Neural-network predictions for known or invented materials

Calculations on Mg2MnTi2O8 [No. 15] with ML-r2SCAN+U yield a bulk modulus −V(∂P/∂V) of 161 GPa.

Calculations on Sc6PtAu5 [No. 71] with ML-r²SCAN yield a bulk modulus −V(∂P/∂V) of 121 GPa.

Calculations on BaP6 [P63/mmc] with ML-r²SCAN yield a bulk modulus −V(∂P/∂V) of 45 GPa.

With ML-r²SCAN, we obtain for Ca3Ir2Ge3 [No. 62] a bulk modulus −V(∂P/∂V) of 77 GPa.

With ML-r²SCAN, we obtain for Al2W2Ta3 [No. 12] a bulk modulus −V(∂P/∂V) of 201 GPa.

Calculations on Sc2Ti2Sn6Ir7 [No. 6] with ML-r²SCAN yield a bulk modulus −V(∂P/∂V) of 159 GPa.

With ML-r²SCAN, we obtain for NbIn2 [Cmmm] a bulk modulus −V(∂P/∂V) of 102 GPa.

Calculations on Ag4AuIn [C2/m] with ML-r²SCAN yield a bulk modulus −V(∂P/∂V) of 103 GPa.